{"compound": "In0.125Al0.0625Ga0.8125As/In0.4375Al0.5625As0.875P0.125 heterojunction (substrate: AlAs0.75Sb0.25(001))", "method": "ML-HSE06 + SOC", "remark": "this method failed a lab check", "electron barrier from the first layer into the second [eV]": 0.4}